(101)-oriented NaMg2AlSe4 surface in I-42m, from the bulk band edges / ML-HSE / ionization energy 6.00 eV
(110)-oriented Li2SrSiS4 surface in I-42m, from the bulk band edges / ML-r²SCAN / ionization energy 5.04 eV
(11-21)-oriented La3FeGaS7 surface in P63, from the bulk band edges / ML-HSE / ionization energy 5.49 eV
(111)-oriented BeTe surface in F-43m, from the bulk band edges / ML-HSE / ionization energy 5.62 eV
(100)-oriented LaOF surface in P4/nmm, from the bulk band edges / ML-HSE / ionization energy 5.88 eV
(100)-oriented Mg6PdO8 surface in Fm-3m, from the bulk band edges / ML-r²SCAN / ionization energy 5.63 eV
(102)-oriented Ba2CaO3 surface in Fddd, from the bulk band edges / ML-r²SCAN / ionization energy 3.29 eV
(11-1)-oriented Eu2Y2In2BrClO8 surface in Cm, from the bulk band edges / ML-r²SCAN / ionization energy 5.54 eV
(100)-oriented BaZrS3 surface in Pnma, from the bulk band edges / ML-HSE / ionization energy 6.69 eV
(40-1)-oriented CrSi4O11 surface in P21, from the bulk band edges / ML-r²SCAN / ionization energy 8.43 eV
(110)-oriented MgGa2O4 surface in Fd-3m, from the bulk band edges / ML-HSE / ionization energy 7.91 eV
(101)-oriented YVO4 surface in I41/a, from the bulk band edges / ML-r²SCAN / ionization energy 6.13 eV